Neural-network predictions for real and hypothetical materials (not calculations)

We ran ML-RPBE on the (0001) surface of TiMnC (P3m1) and found that its ΔE_H (RPBE) is -1.0 eV.
When a (112)-oriented surface of AlB (I4<sub>1</sub>/amd) is calculated with ML-RPBE, the ΔE_H (RPBE) is -0.3 eV.
When the Cs4P2Zn(01-15) surface (R-3m, rhombohedral) is calculated with an ML model of the study of adsorption in HSE06 (starting from r2SCAN+rVV10's structures), the E<sub>ads</sub>(H) from HSE06 is 0.1 eV.
We ran ML-DFT (r2SCAN) on the (10-11) surface of HfZr2Sn (P63/mmc) and found that its ΔE_N* (r2SCAN) is -3.2 eV.
When a (013)-oriented surface of Al<sub>2</sub>CuSr<sub>2</sub> (Immm) is calculated with ML-DFT (r2SCAN), the OH adsorption energy (r2SCAN) is -2.2 eV.
When a (310)-oriented surface of Ni<sub>8</sub>YP<sub>2</sub> (C2/m) is calculated with ML-DFT (r2SCAN), the H<sub>2</sub>O adsorption energy (r2SCAN) is -0.9 eV.
We ran an ML model of the study of adsorption in HSE06+D4 (starting from r2SCAN's structures) on a (10-10)-oriented surface of SnHfIr<sub>2</sub> (P6<sub>3</sub>/mmc) and found that its energy change on chlorine adsorption using the HSE06 hybrid functional with Grimme's D4 dispersion is -2.0 eV.
When a (101)-oriented surface of SnZnTeO<sub>6</sub> (Pbcm) is calculated with ML-RPBE, the ΔE_H (RPBE) is -0.8 eV.
We ran ML-RPBE on the (100) surface of Ta3Ti9AlC4 (P4332) and found that its ΔE_O (RPBE) is -3.2 eV.
We ran ML-DFT (r2SCAN) on a (211)-oriented surface of Ni<sub>2</sub>Mo<sub>4</sub>C (Fd-3m) and found that its ΔE_F* (r2SCAN) is -1.9 eV.
We ran ML-RPBE on a (100)-oriented surface of Ca<sub>2</sub>Ba<sub>3</sub> (Cmcm) and found that its ΔE_N (RPBE) is -1.2 eV.
We ran an ML model of the study of adsorption in HSE06 (starting from r2SCAN's structures) on the (0001) surface of Y2BiSe (P63/mmc) and found that its E<sub>ads</sub>(Cl) from HSE06 is -3.2 eV.
When a (111)-oriented surface of Ga<sub>3</sub>IrTa<sub>6</sub> (Amm2) is calculated with an ML model of the study of adsorption in HSE06 (starting from r2SCAN+rVV10's structures), the energy of adsorption of CO from the Heyd–Scuseria–Ernzerhof (HSE06) functional is -2.8 eV.
We ran ML-RPBE on a (001)-oriented surface of Ni<sub>3</sub>K<sub>2</sub>S<sub>4</sub> (Fddd) and found that its ΔE_O (RPBE) is 2.1 eV.
When a (010)-oriented surface of Cu<sub>5</sub>Te<sub>2</sub>Hg<sub>2</sub>Sb (Cmmm) is calculated with an ML model of the study of adsorption in HSE06+D4 (starting from r2SCAN+rVV10's structures), the adsorption energy E<sub>ads</sub> of CO calculated using HSE06 with the D4 dispersion correction is -0.3 eV.
We ran ML-RPBE on a (101)-oriented surface of Os<sub>2</sub>Pr<sub>2</sub>Cl (Pmma) and found that its ΔE_N (RPBE) is -1.1 eV.